Estimates from a network trained on simulations for real and hypothetical materials:

Q: What does ML-r2SCAN give for Si2Te2Pd3O3 (#2)?
A: The optical permittivity ε_opt is 9.9.

Q: What does ML-r2SCAN+rVV10 give for the K_Zr + Zr_K antisite pair in KTlZrTe3 (#11) (charge: 0)?
A: The formation energy of a close antisite pair is 1.99 eV.

Task: estimate the ML-RPBE result for the (100) surface of Li2Nd4Te3S3 (Amm2).
Answer: RPBE ΔE_ads(*S) -1.37 eV

Q: What does ML-r2SCAN+rVV10 give for C15H19NO2 (#2)?
A: The effective mass of electrons is 7.0 mₑ.